Estimates from a network trained on simulations for possibly hypothetical materials (not calculations):

Q: What does ML-r2SCAN+rVV10 give for a neutral vacant Al site in AlSb (P6_3mc) (aluminum-rich environment)?
A: The defect formation energy is 3.0 eV.

Q: What does ML-r²SCAN give for a neutral vacant Ca site in NaCa4SiS4 (Pban) (calcium-rich environment)?
A: The defect formation energy is 3.3 eV.

Q: What does ML-r²SCAN give for a neutral vacant P site in (NO)(PF6) (I2_13) (phosphorus-rich environment)?
A: The defect formation energy is 14.1 eV.

Q: What does ML-r²SCAN give for a neutral vacant O site in Ta2O5(CO2) (P-1) (oxygen-rich environment)?
A: The defect formation energy is 4.2 eV.

Q: What does ML-r²SCAN give for a neutral vacant N site in Ca4CuAgN2 (Amm2) (nitrogen-rich environment)?
A: The defect formation energy is 1.6 eV.

Task: estimate the ML-r²SCAN result for a neutral Sn vacancy in SnS2 (P21/c) (Sn-rich).
Answer: defect formation energy 2.4 eV

Task: estimate the ML-r2SCAN+rVV10 result for a neutral vacant O site in BiAlO3 (R3c) (oxygen-rich environment).
Answer: defect formation energy 5.3 eV

Q: What does ML-r2SCAN+rVV10 give for a neutral vacant Ag site in La3AgIn2Se8 (I-42d) (silver-rich environment)?
A: The defect formation energy is 1.0 eV.